* PdSn3/Ge(111): ML-r2SCAN with HSE06 band edges (remark: this method failed a lab check) Schottky barrier to the conduction band 0.7 eV